- Nd2Se3 (space group Fddd): ML-r²SCAN+rVV10 static ε_r 15.7
- YSi2(001) [I41/amd]/K3AuO(110) [Pm-3m] stack: ML-r²SCAN+rVV10 with HSE06 band edges (remark: this method failed a lab check) barrier height Φ_Bn 0.81 eV
- Si6FeIn (space group P4/mmm): ML-DFT-r2SCAN shear modulus 58 GPa
- TaP(001) [I41md]/InGaN2(100) [Pmc21] [wurtzite (11-20)] stack: ML-r²SCAN+rVV10 with HSE06 band edges (remark: this method failed a lab check) barrier height Φ_Bn -0.22 eV
- Sc6Fe2H (space group P21/c): ML-DFT-r2SCAN formation energy per atom -0.08 eV per atom
- a-TeO1.31N0.46: ML-DFT-r2SCAN (remark: a learned potential made the glass) ε(0) 22.9
- K4ZrO4(101) slab (space group P-1, no. 2): ML-DFT-r2SCAN E_vac − E_VBM 3.36 eV
- Co(100) [Fm-3m] covered by Au2O3(110) [Fdd2]: ML-r²SCAN+rVV10 (remark: this method failed a lab check) work of separation 4.21 J m⁻²
- GaCdAl4V6O16 (space group C2221, no. 20): ML-DFT-r2SCAN estimated bandgap 0.08 eV
- monolayer GaSe in contact with Re(10-10): ML-r²SCAN+rVV10 unrelaxed work of separation W_sep 2.01 J m⁻²
- NaScGeO4 (space group R-3, no. 148): ML-DFT-r2SCAN effective mass of a hole (m*_h) 9.3 mₑ
- film of RuGa on c-BN(001): ML-DFT-r2SCAN interfacial energy 4.45 J m⁻²
- Y3Nb2VCr3O21(10-1) slab (space group P21/c, no. 14): ML-DFT-r2SCAN E_vac − E_VBM 7.82 eV
- KSrTaS4 (space group P21/m, no. 11), V_Sr migration, ion charge: 2, path: the easiest: ML-r²SCAN on a learned potential's paths migration energy ΔE_m 0.94 eV
- crystalline ScPd/HfO2 gate stack: ML-DFT-r2SCAN (remark: a learned potential made the glass; this method failed a lab check) effective work function 3.54 eV
- Ta0.8Ba0.2O1.02N0.25/4H-SiC: ML-r²SCAN with hybrid band edges (remark: a learned potential made the glass; this method failed a lab check) CBO (barrier for electrons) 0.00 eV
- WP2 (space group Fddd), (101) surface: ML-DFT-r2SCAN work function φ 5.10 eV
- C5H9N2O8Yb (space group C2221): ML-DD-r²SCANH with spin-orbit coupling estimated bandgap 6.83 eV
- Na7NbP4 (space group Pmn21, no. 31): ML-DFT-r2SCAN (remark: without LO-TO splitting) maximum zone-center phonon frequency (no LO-TO splitting) 411 cm^-1
- YNaSe2 (space group P212121, no. 19): ML-r²SCANh (remark: without LO-TO splitting) maximum zone-center phonon frequency (no LO-TO splitting) 226 cm^-1
- ordered BeTe0.5S0.5 (space group I-42d, no. 122): ML-DFT-r2SCAN r2SCAN electronic dielectric constant 6.07
- BaCu2GeS4 (space group I222): ML-r²SCAN+rVV10 effective mass of a hole (m*_h) 0.63 mₑ
- CsScSe2 (space group R-3m, no. 166): ML-DFT-r2SCAN mean linear CTE at room temperature 16.0 ×10⁻⁶ K⁻¹
- ordered LaMg0.5Zn1.5Sn2 (space group P-4m2, no. 115): ML-DFT-r2SCAN plasma frequency ω_p 4.26 eV
- In0.25Ga0.75Sb/Al0.25Ga0.75Sb heterojunction, coherently strained to (001)-oriented GaAs: ML-HSE06 + SOC (remark: this method failed a lab check) VBO (In0.25Ga0.75Sb − Al0.25Ga0.75Sb) 0.22 eV
- P63/mmc Ti3Al(0001) on Fd-3m HfW2(100): ML-r²SCAN+rVV10 (remark: this method failed a lab check) work of separation 4.95 J m⁻²
- BaPdS2(110) [Cmcm] covered by TaTe2(100) [C2/m]: ML-r²SCAN+rVV10 (remark: this method failed a lab check) work of separation 0.39 J m⁻²
- Al0.5625Ga0.4375N/In0.25Ga0.75N heterojunction, coherently strained to (0001)-oriented ZnO: ML-HSE06 + SOC (remark: this method failed a lab check) VBO (Al0.5625Ga0.4375N − In0.25Ga0.75N) -0.48 eV
- PdRuRh2 (space group P4/mmm, no. 123): ML-DFT-r2SCAN plasma frequency ω_p 7.45 eV
- CdSc6S8I4 (space group Cm): ML-r²SCAN+rVV10 m_e* 1.14 mₑ
- Cu3C3B2 (space group R-3m): ML-DFT-r2SCAN estimated bandgap 0.00 eV
- AuNb/HfO2 gate stack, with 7 interfacial O atoms per nm²: ML-DFT-r2SCAN (remark: a learned potential made the glass; this method failed a lab check) effective work function 4.79 eV